Crystal	Symmetry	Case	Functional	E_surf [J m⁻²]
TiAuP	P3	(11-20)-oriented surface	ML-r²SCAN+rVV10	1.34
CuCoF3	Pmn21	(0 1 0)-oriented surface	ML-r²SCAN+U	0.35
Sc4Au2ZnGa	R-3m	(10-17)-oriented surface	ML-r2SCAN meta-GGA	1.37
TiTa2	P63/mmc	(0001)-oriented surface	ML-r2SCAN meta-GGA	2.39
SnSeCl2	Pna21	(0 1 0)-oriented surface	ML-r2SCAN meta-GGA	0.03
CdSbO2Cl	P21/m	(2 0 1)-oriented surface	ML-r²SCAN+rVV10	0.50
Sr3InAs3	Cmce	(4 0 1)-oriented surface	ML-r²SCAN+rVV10	0.71
Hf2AuP	P63/mmc	(10-13)-oriented surface	ML-r2SCAN meta-GGA	1.55
DyAl	Pm-3m	(1 1 0)-oriented surface	ML-r2SCAN meta-GGA	1.18
YTa3Ti2C6	Cmme	(0 0 1)-oriented surface	ML-r2SCAN meta-GGA	1.75
La2ScCo9	R-3m	(10-14)-oriented surface	ML-r2SCAN meta-GGA	1.43
LiCo2Rh	P4/mmm	(1 0 1)-oriented surface	ML-r2SCAN meta-GGA	1.74
Hf5Mn4Pt	P4/mmm	(001) surface	ML-r2SCAN meta-GGA	1.69
RbRhTe2	P63/mmc	(0001)-oriented surface	ML-r²SCAN+rVV10	0.54
ordered BeGe0.5Si0.5P2	I-4	(0 0 1)-oriented surface	ML-r2SCAN meta-GGA	1.32
NaAgSnTe2	P4/nmm	(2 0 1)-oriented surface	ML-r²SCAN+rVV10	0.37